{"formula": "K2Tl2P2S6", "sg": "C2/m", "xc": "ML-hybrid DFT (HSE06)", "predicted bandgap [eV]": 2.8}
{"formula": "solid solution of chromium in nickel at a temperature of 700 K", "xc": "ML-DFT (r2SCAN)", "free energy of grain boundary segregation [eV]": -0.2}
{"formula": "La4SiTe3", "sg": "R-3m", "xc": "ML-DFT (r2SCAN)", "room-temperature resistivity [μΩ·cm]": 38}
{"formula": "amorphous B49Ta31H20 at 2.249 g/cm³", "xc": "ML-r2SCAN+rVV10", "remark": "a learned potential made the glass", "E [GPa]": 267}
{"formula": "hexagonal CdSe(0001)B on top of InGaAs2(100) [zincblende (110)]", "xc": "ML-r2SCAN+rVV10 with HSE06 band edges", "band offset VBM(CdSe) − VBM(InGaAs2) [eV]": -0.9}
{"formula": "ScPdCu4", "sg": "F-43m", "case": "neutral Pd vacancy (V_Pd), Pd-rich", "xc": "ML-DFT (r2SCAN)", "ΔEf [eV]": 2.1}
{"formula": "MoP(0001) on SrO(100)", "xc": "ML-r2SCAN+rVV10", "remark": "this method failed a lab check", "separation work [J/m²]": 1.2}
{"formula": "Rh5MoNa2", "sg": "Cm", "xc": "ML-DFT (r2SCAN)", "ωp [eV]": 3.9}
{"formula": "amorphous Ge38Se16Te46", "xc": "ML-r2SCAN+D3", "remark": "a learned potential made the glass", "predicted bandgap energy with band tails omitted [eV]": 1.0}
{"formula": "Sr8Hg7BeS16", "sg": "P-1", "xc": "ML-r2SCAN and r2SCAN+rVV10", "high-frequency dielectric constant ε∞": 5.2}
{"formula": "Zn3Mn2O5 (100)", "sg": "Cmc21", "case": "from the bulk band edges", "xc": "ML-hybrid DFT (HSE06)", "ionisation energy [eV]": 5.7}
{"formula": "Eu5Fe5O14 (310)", "sg": "C2/m", "xc": "ML-DFT (r2SCAN)", "surface energy γ [J/m²]": 1.2}
{"formula": "Fr2Hg3Ge2S8", "sg": "P-1", "xc": "ML-r2SCAN+rVV10", "remark": "without LO-TO splitting", "top zone-centre optical mode [cm⁻¹]": 419}
{"formula": "KCu2S3", "sg": "P21/c", "xc": "ML-r2SCAN and r2SCAN+rVV10", "static dielectric constant": 10}
{"formula": "NaMgScMoO6", "sg": "Pnnm", "xc": "ML-DFT (r2SCAN)", "electron effective mass [m_0]": 2.7}
{"formula": "Ca5Mg10In3Cu2", "sg": "P4/mmm", "xc": "ML-DFT (r2SCAN)", "ωp [eV]": 4.1}
{"formula": "Ca3Ta2As2C3O17", "sg": "P-1", "xc": "ML-G0W0 with spin-orbit coupling", "predicted bandgap [eV]": 6.0}
{"formula": "CaLa2HfO6", "sg": "P21/c", "xc": "ML-DFT (r2SCAN)", "hole effective mass [m_0]": 3.2}
{"formula": "Nb6Sr3O11", "sg": "P-3m1", "xc": "ML-r2SCAN+U", "remark": "without LO-TO splitting", "top zone-centre optical mode [cm⁻¹]": 707}
{"formula": "junction between In0.5Ga0.5P0.75Sb0.25 and In0.5625Al0.4375As0.1875P0.8125 (substrate: InP(001))", "xc": "ML-HSE06 + spin-orbit coupling", "remark": "this method failed a lab check", "band offset VBM(In0.5Ga0.5P0.75Sb0.25) − VBM(In0.5625Al0.4375As0.1875P0.8125) [eV]": 0.5}
{"formula": "NbN/Si(100) Schottky junction, with interfacial P", "xc": "ML-r2SCAN with HSE06 band edges", "remark": "this method failed a lab check", "electron injection barrier [eV]": 0.5}
{"formula": "junction between In0.625Ga0.375As0.125P0.875 and GaSb (substrate: InP(001))", "xc": "ML-HSE06 + spin-orbit coupling", "remark": "this method failed a lab check", "band offset CBM(GaSb) − CBM(In0.625Ga0.375As0.125P0.875) [eV]": 0.5}
{"formula": "MnAl12Cd3As8S10", "sg": "P1", "case": "(001) surface, from the bulk band edges", "xc": "ML-DFT (r2SCAN)", "ionisation energy [eV]": 6.1}
{"formula": "calcium monoaluminate (CaAl2O4)", "sg": "Cmcm", "case": "(131) slab", "xc": "ML-DFT (r2SCAN)", "surface energy γ [J/m²]": 1.1}
{"formula": "CsH(100) on top of BaSnO3(110), lattice match 3", "xc": "ML-r2SCAN+rVV10 with HSE06 band edges", "band offset VBM(CsH) − VBM(BaSnO3) [eV]": 2.4}
{"formula": "SrCo2Ga5", "sg": "Immm", "xc": "ML-DFT (r2SCAN)", "ωp [eV]": 3.5}
{"formula": "Cd(0001) on a baddeleyite-type HfO2(001) substrate", "xc": "ML-r2SCAN+rVV10", "remark": "this method failed a lab check", "ideal work of separation (W_sep) [J/m²]": 0.6}
{"formula": "junction between Ga0.1875In0.8125P and InP (substrate: GaAs(001))", "xc": "ML-HSE06 + spin-orbit coupling", "remark": "this method failed a lab check", "band offset CBM(InP) − CBM(In0.8125Ga0.1875P) [eV]": -0.1}
{"formula": "K2Na2NdAg2Cl10", "sg": "P-1", "xc": "ML-hybrid DFT (HSE06)", "remark": "4f levels left out", "predicted bandgap [eV]": 0.6}
{"formula": "B1 magnesium telluride (210)", "case": "from the bulk band edges", "xc": "ML-DFT (r2SCAN)", "ionisation energy [eV]": 5.1}
{"formula": "Cs2BeGeS4", "sg": "Pm", "case": "temperature: 300", "xc": "ML-DFT (r2SCAN)", "average LTC at room temperature excluding isotope scattering, from r2SCAN Boltzmann transport calculations [W/m-K]": 0.8}
{"formula": "LiTmSiO4", "sg": "Pnma", "xc": "ML-hybrid DFT (HSE06)", "remark": "4f levels left out", "predicted bandgap [eV]": 6.7}